Estimated by a model fitted to DFT

| Compound | Method | Remark | Result |
|---|---|---|---|
| P63mc GaN(11-20)/I4mm BaSrTi2O6(100) [perovskite (110)] interface | surrogate r²SCAN+rVV10 | - | work of interfacial separation 1.19 J m-2 |
| Ce(111) on Al-ended AlB2(0001) (aluminium diboride structure) | surrogate r²SCAN+rVV10 | this method has passed no lab check, and failed one on pairs that react | work of separation (WoS) 2.4 J m-2 |
| P63/mmc Zr(10-11)/Fm-3m Co2FeAl(100) interface | surrogate r²SCAN+rVV10 | - | work of interfacial separation 4.94 J m-2 |
| Pm-3m LiTl(100)/P4132 Ta3Al2C(100) interface | surrogate r²SCAN+rVV10 | - | work of interfacial separation 2.15 J m-2 |
| P63/mmc Cr2AlC(10-10)/P63/mmc Pr(0001) interface | surrogate r²SCAN+rVV10 | - | work of interfacial separation 2.53 J m-2 |
| P63/mmc Tl(0001)/P63/mmc Co(10-10) interface | surrogate r²SCAN+rVV10 | - | work of interfacial separation 2.09 J m-2 |
| P6/mmm CoSn(20-21)/I4/m Hf5Te4(110) interface | surrogate r²SCAN+rVV10 | - | work of interfacial separation 1.31 J m-2 |
| Fm-3m PtIn2(110) on Pm-3m LaZn(110) | surrogate r²SCAN+rVV10 | - | work of interfacial separation 2.14 J m-2 |
| Fm-3m Pt(111)/Pnma SrZnO2(100) interface | surrogate r²SCAN+rVV10 | this method failed a lab check: work of separation | work of interfacial separation 1.24 J m-2 |
| Pm-3m NbRh3(100)/I-42m Cu2CdSiTe4(001) interface | surrogate r²SCAN+rVV10 | this method failed a lab check: work of separation | work of interfacial separation 2.47 J m-2 |
| P63/mmc Co(0001) on F-43m GaP(111)A | surrogate r²SCAN+rVV10 | this method failed a lab check: work of separation | work of interfacial separation 2.7 J m-2 |
| Sc-ended ScB2(11−21) with a TiAl(101) overlayer | surrogate r²SCAN+rVV10 | this method has passed no lab check, and failed one on pairs that react | work of separation (WoS) 2.18 J m-2 |
| Fm-3m Rh2P(111)/Pnma ZrPtGe(001) interface | surrogate r²SCAN+rVV10 | - | work of interfacial separation 3.71 J m-2 |
| Cmcm ZrSi2(021) on Im-3m V(111) | surrogate r²SCAN+rVV10 | - | work of interfacial separation 4.5 J m-2 |
| Pa-3 PdAs2(100)/P6/mmm TaB2(10-12) interface | surrogate r²SCAN+rVV10 | - | work of interfacial separation 2.82 J m-2 |
| Cmcm CsCuO(010)/P-3m1 Ho2O2Se(01-11) interface | surrogate r²SCAN+rVV10 | - | work of interfacial separation 0.45 J m-2 |